Estimates for ideal, clean interfaces

Calculations on a film of ZrN(100) on WP2(010) with ML-r²SCAN+rVV10 yield a W_sep of 1.91 J/m^2.

Calculations on a film of TaNi2(112) on ScAs(100) with ML-r²SCAN+rVV10 yield a W_sep of 2.53 J/m^2.

Calculations on a film of body-centered cubic W(111) on SnO2(100) with ML-r²SCAN+rVV10 (remark: this method failed a lab check: work of separation) yield a W_sep of 3.12 J/m^2.

Calculations on a film of BP(100) on ZnF2(110) with ML-r²SCAN+rVV10 yield a W_sep of 1.23 J/m^2.